Estimated by a model fitted to DFT

We ran ML-HSE06 on Fe on Ti's site next to Y on Ti's site in anatase TiO2 (space group I41/amd) (remark: shallow levels aren't counted) and found that its E_C − ε(0/-1) is 2.41 eV.

We ran ML-predicted HSE06 on C on O's site next to a vacancy of Si in α-quartz SiO2 (remark: shallow levels aren't counted) and found that its 0/-1 level below the conduction band minimum is 3.2 eV.

When the Mo_Be substitutional defect adjacent to interstitial Li in alpha-BeO is calculated with ML-HSE06 (remark: shallow levels aren't counted), the charge transition level (+1/0) below the conduction band minimum is 2.77 eV.

When substitutional S on the O site paired with Y substituting for Hf at nearest-neighbour distance in monoclinic HfO2 is calculated with ML-HSE06 (remark: shallow levels aren't counted), the distance of the +5/+3 level below the conduction band is 4.46 eV.

We ran estimated HSE06 on the first-neighbour pair formed by the As_N substitutional defect and Te on the N sublattice in alpha-GaN (remark: shallow levels aren't counted) and found that its +3/+2 thermodynamic level below the CBM is 2.67 eV.

We ran ML-estimated HSE06 on the Ge_Al-Fe_i complex in wurtzite AlN (space group P63mc) (remark: shallow levels aren't counted) and found that its transition level below conduction band (+3/+2) is 5.07 eV.

We ran ML-predicted HSE06 on carbon substituting for lanthanum paired with an oxygen interstitial in A-type La2O3 (remark: shallow levels aren't counted) and found that its E_C − ε(+3/+2) is 4.58 eV.

We ran ML-predicted HSE06 on B on the Si sublattice with Pd on the Si sublattice as its nearest neighbour in silicon (remark: shallow levels aren't counted) and found that its depth of the +1/0 level below the CBM is 0.83 eV.

When a complex of substitutional oxygen on the phosphorus sublattice and a nickel interstitial in zinc-blende GaP is calculated with estimated HSE06 (remark: shallow levels aren't counted), the depth of the +1/-1 level below the CBM is 0.89 eV.

When Zr on Si's site next to interstitial H in β-Si3N4 is calculated with ML-HSE06 (remark: shallow levels aren't counted), the transition level below conduction band (-2/-3) is 0.24 eV.

We ran estimated HSE06 on aluminum in place of one zirconium atom next to a nickel interstitial in baddeleyite (ZrO2) (remark: shallow levels aren't counted) and found that its CBM-referenced depth of ε(+1/0) is 2.77 eV.

When an extra Be atom between lattice sites with a single Sc atom replacing Si as its nearest neighbour in 4H-SiC is calculated with ML-estimated HSE06 (remark: shallow levels aren't counted), the +1/-1 thermodynamic level below the CBM is 0.44 eV.